ML-r2SCAN meta-GGA gives cubic Cu1 Ni1(111) (space group Fd-3m) a work function φ of 4.82 eV.

ML-r2SCAN meta-GGA gives tetragonal Na2 P4 Ru4 Sc1(001) (space group I4/mmm) a work function φ of 2.15 eV.